A fitted model's guesses for real and hypothetical materials.

## Sr2Ir3O9 in I23, neutral O vacancy, O-rich
ML-r2SCAN results
change in net magnetic moment: 0.05 μB

## YPd2Si2 in I4/mmm, neutral Pd vacancy, Pd-rich
ML-r2SCAN results
change in net magnetic moment: 0.00 μB

## Zn₅Te₄S in No. 62, neutral point defect V_S, S-rich
ML-r2SCAN results
change in net magnetic moment: 0.00 μB

## Hf₅B₃ in No. 140, neutral point defect V_Hf, Hf-rich
ML-r2SCAN results
change in net magnetic moment: -0.17 μB

## Zn₂Sr₂As₃ in No. 12, neutral point defect V_As, As-rich
ML-r2SCAN results
change in net magnetic moment: 0.94 μB

## Bi₂MnSc₄ in No. 140, neutral point defect V_Sc, Sc-rich
ML-r2SCAN results
change in net magnetic moment: -0.18 μB

## ZrLa₂O₅ in No. 12, neutral point defect V_Zr, Zr-rich
ML-r2SCAN results
change in net magnetic moment: 0.90 μB

## Al₃MnZrSc in No. 164, neutral point defect V_Mn, Mn-rich
ML-r2SCAN results
change in net magnetic moment: 4.04 μB